Rough figures, taken from calculations and perturbed at random.

If you need the intergranular segregation free energy for a solid solution of selenium in tantalum at a temperature of 600 K, approximate DFT (r2SCAN) gives -2.75 eV.
The partitioning energy (bulk Ge minus bulk Si) obtained with approximate hybrid DFT (HSE06) for Cl as an interstitial at the interface of Ge on Si(110) (1.59×10¹⁴ per cm²) (remark: another sort of site lies lower) is -0.1 eV.
Based on approximate r²SCAN+rVV10 with HSE06 band edges, the ΦBp for Fm-3m Al(100) on Pm-3m Na3OCl(100) (remark: this method failed a lab check: a barrier's change between two metals on one substrate) is estimated at about 3.63 eV.
With the approximate DFT (r2SCAN) functional, the (2−/−) CTL above the VBM for a carbon–nitrogen defect pair (C_Ge–N_Ge) in diamond-cubic germanium (Fd-3m) works out to 0.08 eV.
In the case of crystalline NbZrN2/a-Al2O3, with 4.5 interfacial O atoms per nm² (remark: a learned potential made the glass), the work of adhesion Wad for rigid separation from approximate DFT (r2SCAN) is about 3.87 J/m².
With the approximate r²SCAN (Ansatz, unrelaxed, k points: 2) functional, the ΔΦBn for P for Si in plane 2 (site 1, with 3 Ge and 1 Si as neighbours) at a contact of amorphous Ni0.50(Si,Ge)0.50 on Si0.5Ge0.5, sample 4 works out to -0.35 eV.
Based on approximate hybrid DFT (HSE06), the binding energy for n-type limit, EF = Ec (positive = bound) for an arsenic–vacancy defect pair (As_Si–V_Ge) in zinc-blende SiGe (chemically ordered alloy) (remark: As_Si–v_Ge(-2) can rearrange into a lower defect; v_Ge(-3) can rearrange into a lower defect) is estimated at about 1.84 eV.
For the ΦBn of P6422 TaSi2(10-10) on I-42d CuAlS2(101) (remark: this method failed a lab check: a barrier's change between two metals on one substrate), approximate r²SCAN+rVV10 with HSE06 band edges yields about 1.8 eV.
